Machine-learning estimates, not calculations

1. α-aluminum oxide, Al-site Fe adjacent to a missing Al atom: ML-predicted DFT-HSE06 (remark: shallow levels aren't counted) transition level above valence band (-1/-2) 1.89 eV
2. gallium nitride (GaN), N-site Br adjacent to N-site Se: ML-predicted DFT-HSE06 binding energy (positive if they attract) (Fermi level at the conduction band's bottom) 0.03 eV